According to ML-r2SCAN+rVV10 with HSE06 band edges, Fm-3m SrF2(111) on Pnma GeS(001) has a valence band step from GeS to SrF₂ of -4.4 eV.

According to ML-r2SCAN+rVV10 with HSE06 band edges, hexagonal zinc oxide (101̄0) with a rhombohedral LiRhO₂(0001) overlayer has a valence band step from ZnO to LiRhO₂ of 0.7 eV.

According to ML-r2SCAN+rVV10 with HSE06 band edges, tetragonal AgYTe₂(100) with a cubic strontium oxide (100) overlayer, lattice match 2 has a valence band step from AgYTe₂ to SrO of 0.4 eV.

At the ML-r2SCAN+rVV10 with HSE06 band edges level, palmierite-type Ba₃P₂O₈(0001) with a PbFCl-type NdSF(001) overlayer (remark: 4f levels left out) shows a valence band step from Ba₃P₂O₈ to NdSF of -1.2 eV.

At the ML-r2SCAN+rVV10 with HSE06 band edges level, orthorhombic yttrium chromite (001) with an orthorhombic Rb₂PtS₂(011) overlayer shows a valence band step from YCrO₃ to Rb₂PtS₂ of 1.1 eV.

According to ML-r2SCAN+rVV10 with HSE06 band edges, Fm-3m MgO(100) on I-4 ZnGa2Te4(001), fit 3 has a valence band step from ZnGa₂Te₄ to MgO of -2.7 eV.

At the ML-r2SCAN+rVV10 with HSE06 band edges level, cubic lanthanum phosphide (100) with a t-HfO₂(100) overlayer shows a valence band step from LaP to HfO₂ of -3.7 eV.

According to ML-r2SCAN+rVV10 with HSE06 band edges, trigonal silica(101̄0) with a γ-Mg₂GeO₄(111) overlayer has a valence band step from SiO₂ to Mg₂GeO₄ of 0.5 eV.

According to ML-r2SCAN+rVV10 with HSE06 band edges, rhombohedral sodium yttrium sulfide (0001) with a hexagonal zinc sulfide (101̄0) [4H polytype] overlayer, lattice match 3 has a valence band step from NaYS₂ to ZnS of -2.0 eV.

At the ML-r2SCAN+rVV10 with HSE06 band edges level, tetragonal manganese dioxide (110) with a cubic zinc sulfide (110) overlayer shows a valence band step from MnO₂ to ZnS of 0.8 eV.

According to ML-r2SCAN+rVV10 with HSE06 band edges, cubic zinc sulfide (111)A with a rhombohedral antimony telluride (0001) overlayer, lattice match 2 has a valence band step from ZnS to Sb₂Te₃ of 0.6 eV.

At the ML-r2SCAN+rVV10 with HSE06 band edges level, R3m Sb2TeSe2(0001) on R-3m Bi2Te2Se(0001) shows a valence band step from Bi₂Te₂Se to Sb₂TeSe₂ of 0.3 eV.

According to ML-r2SCAN+rVV10 with HSE06 band edges, corundum-type chromia(0001) with a half-Heusler DyNiSb(100) overlayer (remark: 4f levels left out) has a valence band step from Cr₂O₃ to DyNiSb of 3.1 eV.

According to ML-r2SCAN+rVV10 with HSE06 band edges, rhombohedral NaHoS₂(101̄4) with an orthorhombic calcium orthostannate (101) overlayer (remark: 4f levels left out) has a valence band step from NaHoS₂ to Ca₂SnO₄ of -1.6 eV.

According to ML-r2SCAN+rVV10 with HSE06 band edges, cubic indium phosphide (111)A with a tetragonal barium trisulfide (100) overlayer, lattice match 2 has a valence band step from InP to BaS₃ of -0.4 eV.

According to ML-r2SCAN+rVV10 with HSE06 band edges, I-42d ZnSnAs2(110) on P63/mmc LaSeF(10-12), fit 2 has a valence band step from LaSeF to ZnSnAs₂ of 1.4 eV.

At the ML-r2SCAN+rVV10 with HSE06 band edges level, cubic strontium telluride (100) with a monoclinic HgCdO₂(100) overlayer shows a valence band step from SrTe to HgCdO₂ of -1.4 eV.

At the ML-r2SCAN+rVV10 with HSE06 band edges level, Cmcm Ta3N5(110) on R-3m B(01-12), fit 2 shows a valence band step from B to Ta₃N₅ of -1.7 eV.

At the ML-r2SCAN+rVV10 with HSE06 band edges level, trigonal tellurium(101̄0) with a rhombohedral thorium(IV) nitride (011̄5) overlayer shows a valence band step from Te to Th₃N₄ of -0.5 eV.

At the ML-r2SCAN+rVV10 with HSE06 band edges level, rhombohedral potassium lutetium sulfide (0001) with a trigonal platinum disulfide (0001) overlayer shows a valence band step from KLuS₂ to PtS₂ of -0.6 eV.

According to ML-r2SCAN+rVV10 with HSE06 band edges, hexagonal cadmium selenide (112̄0) with a monoclinic dicopper tin trisulfide (010) overlayer has a valence band step from CdSe to Cu₂SnS₃ of 0.8 eV.

According to ML-r2SCAN+rVV10 with HSE06 band edges, cubic barium stannate (110) with a cubic lanthanum aluminate (110) overlayer has a valence band step from BaSnO₃ to LaAlO₃ of 0.4 eV.

At the ML-r2SCAN+rVV10 with HSE06 band edges level, Pna21 CdP2(100) on Fm-3m KI(110) shows a valence band step from KI to CdP₂ of 1.8 eV.

According to ML-r2SCAN+rVV10 with HSE06 band edges, trigonal hafnium disulfide (0001) with a rhombohedral double perovskite Ba₂BiSbO₆(0001) overlayer has a valence band step from HfS₂ to Ba₂BiSbO₆ of 1.3 eV.

At the ML-r2SCAN+rVV10 with HSE06 band edges level, P42/mmc PtS(110) on P63/mmc MoTe2(0001) shows a valence band step from MoTe₂ to PtS of -0.1 eV.

At the ML-r2SCAN+rVV10 with HSE06 band edges level, InAlN₂(110) (Pmc2₁) [wurtzite (10-10)] with a cubic potassium magnesium fluoride (110) overlayer, lattice match 2 shows a valence band step from InAlN₂ to KMgF₃ of -4.9 eV.

At the ML-r2SCAN+rVV10 with HSE06 band edges level, tetragonal bismuth oxychloride (001) with a t-HfO₂(100) overlayer shows a valence band step from BiOCl to HfO₂ of 1.6 eV.

According to ML-r2SCAN+rVV10 with HSE06 band edges, silicon carbide (110) (F4̄3m) with an orthorhombic magnesium silicon nitride (010) overlayer has a valence band step from SiC to MgSiN₂ of -1.4 eV.

According to ML-r2SCAN+rVV10 with HSE06 band edges, cubic rubidium telluride (111) with an α-Bi₂Ti₄O₁₁(201) overlayer has a valence band step from Rb₂Te to Bi₂Ti₄O₁₁ of -2.3 eV.

According to ML-r2SCAN+rVV10 with HSE06 band edges, tetragonal AlInAs₂(001) [zincblende (100)] with a hexagonal BaAgP(101̄0) overlayer has a valence band step from AlInAs₂ to BaAgP of 0.6 eV.

At the ML-r2SCAN+rVV10 with HSE06 band edges level, Fm-3m K2SiF6(111) on I-42d CuGaTe2(110) shows a valence band step from CuGaTe₂ to K₂SiF₆ of -4.9 eV.

According to ML-r2SCAN+rVV10 with HSE06 band edges, antiferroelectric lead zirconate (100) with a cubic gallium antimonide (100) overlayer has a valence band step from PbZrO₃ to GaSb of 1.8 eV.